Learned estimates of DFT results (not simulated directly)

ML-r2SCAN+rVV10 with HSE06 band edges run on Re(0001) on SrO-ended SrTiO3(001) (cubic perovskite structure) finished: electron barrier = 0.64 eV
ML-r2SCAN+rVV10 with HSE06 band edges run on Cd(0001)/lithium niobate-structured LiNbO3(11−20) interface finished: electron barrier = 0.53 eV
ML-r2SCAN+rVV10 with HSE06 band edges run on Ga(010) on HfO2(111) (baddeleyite structure) finished: electron barrier = 1.72 eV
ML-r2SCAN+rVV10 with HSE06 band edges run on Sn(100)/X1 oxyorthosilicate-structured La2SiO5(−101) interface finished: electron barrier = 2.78 eV